{"formula": "Zn2Si2AsP3", "sg": "#5", "case": "phosphorus vacancy", "xc": "ML-HSE06", "remark": "further charges may be stable", "(0/+) charge transition level above the VBM [eV]": 0.9}
{"formula": "AlAgS2", "sg": "#26", "case": "silver vacancy", "xc": "ML-HSE06", "remark": "further charges may be stable", "(0/+) charge transition level above the VBM [eV]": 0.1}
{"formula": "SnGe3O8", "sg": "#71", "case": "bismuth at the germanium position", "xc": "ML-DD-RSH-CAM", "remark": "further charges may be stable", "(0/+) charge transition level above the VBM [eV]": 3.0}
{"formula": "In4As3P", "sg": "#215", "case": "tin at the indium position", "xc": "ML-r2SCAN+rVV10 with HSE06 band edges", "remark": "further charges may be stable", "(0/+) charge transition level above the VBM [eV]": 0.7}